Machine-learning estimates

Within ML-HSE06, Cd incorporated on the Si sublattice in Sr2TiSnSi2O10 in P-1 (remark: further charges may be stable) is found to have an acceptor ionization energy (0/-1) of 1.4 eV.
Interstitial Al in Ag2ZnAlF7 in Imma was studied in ML-DD-RSH-CAM (remark: further charges may be stable), where its acceptor ionization energy (0/-1) equals 6.2 eV.
C incorporated on the O sublattice in lanthanum sesquioxide in P-3m1 was studied in ML-r2SCAN (remark: further charges may be stable), where its acceptor ionization energy (0/-1) equals 2.9 eV.
Within ML-HSE06, Nb incorporated on the vanadium sublattice in bismuth vanadium tetraoxide in I4_1/a (remark: further charges may be stable) is found to have an acceptor ionization energy (0/-1) of 3.2 eV.
Within ML-r2SCAN+rVV10 with HSE06 band edges, K on Ba's site in BaSc2Te4 in Pnma (remark: further charges may be stable) is found to have an acceptor ionization energy (0/-1) of 0.0 eV.
Within ML-DD-RSH-CAM, La on In's site in InAl3N4 in Cm (remark: further charges may be stable) is found to have an acceptor ionization energy (0/-1) of 4.2 eV.
Within ML-DD-RSH-CAM, Tb incorporated on the Sr sublattice in strontium chloride fluoride in P4/nmm (remark: further charges may be stable; 4f levels left out) is found to have an acceptor ionization energy (0/-1) of 8.9 eV.
Mg incorporated on the Y sublattice in yttrium oxide fluoride in P4/nmm was studied in ML-HSE06 (remark: further charges may be stable), where its acceptor ionization energy (0/-1) equals 0.8 eV.